# ML estimates (not calculations)

With ML-r²SCAN+rVV10, we obtain for monoclinic TaSb2 (10-1) on top of fcc Cu (100) a shortest interfacial contact distance of 2.46 Å.

With ML-r²SCAN, we obtain for RbHSeO3 [P-1] (at 300 K) a CV per unit volume of 1.81 MJ/(m³ K).